Surrogate-model predictions

Ta2C(01-11) (P-3m1) deposited on Ag2SO4(011) (Fddd)
functional: ML-predicted r2SCAN+rVV10
remark: this method failed a lab check: work of separation
work of separation: 2.16 J/m²

TiSi2(021) (Cmcm) deposited on Sm(0001) (P6_3/mmc)
functional: ML-predicted r2SCAN+rVV10
work of separation: 2.93 J/m²